Within ML-r2SCAN+D3, SbSe glass (atomic ratio Sb:Se = 30:70) (remark: a learned potential made the glass) is found to have an energy of formation of -0.1 eV atom⁻¹. Within ML-r2SCAN+rVV10 with HSE06 band edges, a H interstitial (H_i) in Ba3MgTe4 (P-3c1, trigonal) (in the growth that favours it most) (remark: further charges may be stable) is found to have a ΔH_f (E_F = E_VBM + E_g/2) of 1.5 eV. A Nd atom occupying a Bi lattice site (NdBi) in BiSbTe3 (R3m, rhombohedral) (in the growth that favours it most) was studied in ML-r2SCAN+rVV10 with HSE06 band edges (remark: further charges may be stable), where its ΔH_f (E_F = E_VBM + E_g/2) equals 0.5 eV. NaBiS2 (R-3m) was studied in ML-r2SCAN+rVV10, where its predicted band gap equals 1.8 eV. Within ML-r2SCAN, a neutral Ga monovacancy (VGa) in ordered Ga0.5Al0.5N (Pna2_1, orthorhombic) (Ga-rich) is found to have an E_form of 7.7 eV. a film of W on ZnO(0001) was studied in ML-r2SCAN, where its interfacial energy γ equals -0.1 J/m2. MnGaTcO6 (P4_2nm, tetragonal) was studied in ML-r2SCAN+U, where its shear modulus equals 105 GPa. The (001) face of MoBi2S (P-1, triclinic) was studied in ML-r2SCAN, where its specific surface energy equals 0.2 J/m2. the tetragonal InGaAs2(112) [zincblende (110)]/SiC(111)A (F-43m) heterojunction, fit 3 was studied in ML-r2SCAN+rVV10 with HSE06 band edges, where its valence-band offset (InGaAs2 minus SiC) equals 1.1 eV. Within ML-HSE06 with spin-orbit coupling where it matters, over all directions, ordered Ga1.75In0.25O3 (P-1, triclinic) is found to have a m_e* of 0.3 m₀. A dilute Ru solute in W (Im-3m) was studied in ML-r2SCAN, where its enthalpy of solution from the pure element equals 0.9 eV. A dilute Si solute in Ti (P6/mmm) was studied in ML-r2SCAN, where its enthalpy of solution from the pure element equals -1.3 eV. Within ML-r2SCAN, the (111) face of Al2MgZrO6 (P2_1/c, monoclinic) is found to have a specific surface energy of 1.3 J/m2. Within ML-r2SCAN, the (100) face of ScSbMo3Os2Rh6 (Pm, monoclinic) is found to have a specific surface energy of 2.1 J/m2. Within ML-r2SCAN, Mg2Sc10CdNi2Ag2 (Cmce, orthorhombic) is found to have a formation energy of -0.2 eV atom⁻¹. Within ML-RPBE, the (0001) face of Mn5Ge (P-3m1, trigonal) is found to have a RPBE ΔE_ads(*N) of -1.2 eV. Within ML-r2SCAN+rVV10 with HSE06 band edges, a S monovacancy (VS) in CsRbGeTeS2 (C2/m, monoclinic) (in the growth that favours it most) (remark: further charges may be stable) is found to have a ΔH_f (E_F = E_VBM + E_g/2) of 0.8 eV. C on P's site in BeSiAsP (I212121) was studied in ML-HSE06 (remark: further charges may be stable), where its (−/0) acceptor level above the valence band equals 0.1 eV. glassy Ni–Cu–La (69 at.% Ni, 22 at.% Cu and 9 at.% La) was studied in ML-r2SCAN (remark: a learned potential made the glass), where its formation energy E_f equals 0.0 eV atom⁻¹. an In0.125Ga0.875As0.4375P0.5625/Si0.625Ge0.375 heterostructure, pseudomorphic on GaAs(001) was studied in ML-HSE06 with spin–orbit coupling (remark: this method failed a lab check), where its valence-band offset (In0.125Ga0.875As0.4375P0.5625 minus Si0.625Ge0.375) equals -0.3 eV. Within ML-r2SCAN, the (30-32) face of LuPdIn (P-62m, hexagonal) is found to have a specific surface energy of 1.2 J/m2. Within ML-r2SCAN+rVV10 with HSE06 band edges, Pm-3m BaMoO3(100) on Pmc21 AlInN2(100) [wurtzite (11-20)] (remark: this method failed a lab check) is found to have a Schottky barrier Φ_n of 0.6 eV. Within ML-r2SCAN+rVV10, Cs2PbBr4 (Pbam, orthorhombic) is found to have a m_h* of 1.4 m₀. Within ML-r2SCAN+rVV10 with HSE06 band edges, Fm-3m SrF2(110) on P63/mmc WS2(0001) is found to have a valence-band offset (SrF2 minus WS2) of -3.3 eV. an In0.125Ga0.875As0.6875P0.3125/GaAs0.75P0.25 heterostructure, pseudomorphic on AlAs(001) was studied in ML-HSE06 with spin–orbit coupling (remark: this method failed a lab check), where its valence-band offset (In0.125Ga0.875As0.6875P0.3125 minus GaAs0.75P0.25) equals 0.0 eV. Within ML-r2SCAN, AuRhS2 (P2/c) is found to have a predicted band gap of 0.4 eV. Within ML-r2SCAN, the (101) face of Mn2CoSi (Pmmm, orthorhombic) is found to have a specific surface energy of 1.9 J/m2. A neutral Ni monovacancy (VNi) in YNi12B6 (Cmc2_1, orthorhombic) (Ni-rich) was studied in ML-r2SCAN, where its E_form equals 1.5 eV. Within ML-r2SCAN+U and HSE06, LiFeGeO4 (Pnma) is found to have a static dielectric constant of 14. Within ML-r2SCAN+rVV10, cubic TiN(100)/cubic TiIr3(100) (remark: this method failed a lab check) is found to have a work of interfacial separation of 3.1 J/m2. TeS2O8 (C2/c, monoclinic) was studied in ML-HSE06, where its predicted band gap equals 5.1 eV. Within ML-r2SCAN+rVV10 with HSE06 band edges, Ir(111)/1L-ZrS3 (remark: this method failed a lab check) is found to have a Schottky barrier Φ_n of 0.3 eV.